The (10-17) facet of Sr2Ra(AsO4)2 (R-3m, #166) was studied in ML-PBEsol, where its IP equals 5.99 eV.